For Ge0.9Si0.1S [Pnma, no. 62]: ML-estimated band gap ≈ 2.11 eV

ML-estimated band gap [Tm10B2Br15] = 1.17 eV

The ML-estimated bandgap of CaCd3Te4O12 is roughly 3.8 eV.

In KLaTiSe4 (P21/m) the ML-estimated bandgap is 0.78 eV at room temperature.

Ca5MnSi9Sr9O33's room-temperature ML-estimated bandgap is 4.7 eV.

Typical value at room temperature, ML-estimated band gap of Pr2GeS5: 2.41 electronvolts

Using Zn0.2Cd0.8In2S4? Its ML-estimated fundamental band gap is 2.57 eV.

OK so RbAgHfS3 has an ML-estimated band gap of 0.70 eV.

OK so Sr(InSe2)2 has an ML-estimated band gap E_g of 2.3 eV.

Input parameters for Sb0.24Ti1.96Cs0.04S4 (C2/m, no. 12): ML-estimated fundamental band gap = 0.05 eV

The ML-estimated energy gap of NaDy(PS3)2 is generally given as 2.70 eV.

Sr2MgTeO6's ML-estimated band-gap energy is 3.51 electronvolts.